Approximate values from a learned model for materials that may not exist

According to ML-r2SCAN and HSE06, ordered Na0.5Li0.5I4 (Fdd2) has a size of hydrostatic d of 6.80 pC/N.